Machine-learning estimates, not calculations

α-Al2O3, silicon atom occupying an aluminum site beside substitutional molybdenum on the aluminum sublattice
functional: surrogate HSE06
remark: shallow levels aren't counted
ε(+2/+1) above the valence band maximum: 3.97 eV

polar orthorhombic HfO2, interstitial Cr next to interstitial Li
functional: ML-HSE06
remark: shallow levels aren't counted
0/-1 ionization level above the VBM: 5.04 eV

crystalline InGaZnO4, with Ga and Zn ordered in rows, nearest-neighbor pair of an O interstitial and Sr on the Zn site
functional: ML-predicted HSE06
remark: shallow levels aren't counted
+1/0 ionization level above the VBM: 0.83 eV

periclase (MgO), Al on the Mg site paired with a Cr interstitial
functional: ML-predicted HSE06
remark: shallow levels aren't counted
+4/+3 level, VBM-referenced: 1.34 eV

α-quartz SiO2, Te_O-Y_Si pair
functional: ML-estimated HSE06
remark: shallow levels aren't counted
+2/+1 charge-state transition energy above the VBM: 1.43 eV

α-quartz GeO2 (space group P3121), substitutional sulfur on the oxygen sublattice paired with a nitrogen atom at an interstitial site
functional: ML-estimated HSE06
remark: shallow levels aren't counted
transition level above valence band (+2/+1): 1.56 eV

cubic Y2O3 (space group Ia-3), C on O's site next to interstitial K
functional: ML-predicted HSE06
remark: shallow levels aren't counted
position of the +1/0 level above the VBM: 3.02 eV

wurtzite ZnO, single C interstitial paired with a single S atom replacing O at nearest-neighbour distance
functional: ML-estimated HSE06
remark: shallow levels aren't counted
ε(+2/+1) above the valence band maximum: 1.24 eV